According to ML-r2SCAN, a largely disordered Sc$_{3}$Os gate electrode on a-Al$_{2}$O$_{3}$, with 4.5 interfacial O atoms per nm² (remark: a learned potential made the glass; this method failed a lab check) has an eWF of 3.3 eV.
According to ML-r2SCAN, a HfTa gate electrode on a-HfO$_{2}$, with 4.5 interfacial O atoms per nm² (remark: a learned potential made the glass; this method failed a lab check) has an eWF of 3.6 eV.
According to ML-r2SCAN, crystalline Au3AlN4 on amorphous Al2O3 with 4.5 O/nm² between them (remark: a learned potential made the glass; this method failed a lab check) has an eWF of 5.1 eV.
According to ML-r2SCAN, a Mg$_{3}$Hf gate electrode on a-HfO$_{2}$, with 2 interfacial O atoms per nm² (remark: a learned potential made the glass; this method failed a lab check) has an eWF of 3.4 eV.
At the ML-r2SCAN level, a Mo$_{3}$Si gate electrode on a-SiO$_{2}$ (remark: a learned potential made the glass; this method failed a lab check) shows an eWF of 4.1 eV.
According to ML-r2SCAN, a crystalline W$_{3}$TiN$_{4}$ gate electrode on a-ZrO$_{2}$, with 4.5 interfacial O atoms per nm² (remark: a learned potential made the glass; this method failed a lab check) has an eWF of 4.5 eV.
According to ML-r2SCAN, a Fe$_{3}$Os gate electrode on a-HfO$_{2}$ (remark: a learned potential made the glass; this method failed a lab check) has an eWF of 4.3 eV.
According to ML-r2SCAN, a Cu$_{3}$Ni gate electrode on a-SiO$_{2}$ (remark: a learned potential made the glass; this method failed a lab check) has an eWF of 4.2 eV.
At the ML-r2SCAN level, a crystalline Tc$_{3}$Zr gate electrode on a-HfO$_{2}$ (remark: a learned potential made the glass; this method failed a lab check) shows an eWF of 4.0 eV.
According to ML-r2SCAN, a largely disordered Rh$_{3}$Nb gate electrode on a-HfO$_{2}$, with 4.5 interfacial O atoms per nm² (remark: a learned potential made the glass; this method failed a lab check) has an eWF of 4.8 eV.
At the ML-r2SCAN level, Hf3Si on amorphous ZrO2 (remark: a learned potential made the glass; this method failed a lab check) shows an eWF of 3.7 eV.
At the ML-r2SCAN level, a crystalline Ti$_{3}$Ni gate electrode on a-HfO$_{2}$, with 7 interfacial O atoms per nm² (remark: a learned potential made the glass; this method failed a lab check) shows an eWF of 3.7 eV.
According to ML-r2SCAN, a largely disordered AgOs gate electrode on a-HfSiO$_{4}$, with 7 interfacial O atoms per nm² (remark: a learned potential made the glass; this method failed a lab check) has an eWF of 5.6 eV.
At the ML-r2SCAN level, a Ni$_{3}$Al gate electrode on a-HfSiO$_{4}$ (remark: a learned potential made the glass; this method failed a lab check) shows an eWF of 4.4 eV.
According to ML-r2SCAN, crystalline SrTc on amorphous ZrO2 (remark: a learned potential made the glass; this method failed a lab check) has an eWF of 3.5 eV.
At the ML-r2SCAN level, PbRe on amorphous ZrO2 (remark: a learned potential made the glass; this method failed a lab check) shows an eWF of 4.2 eV.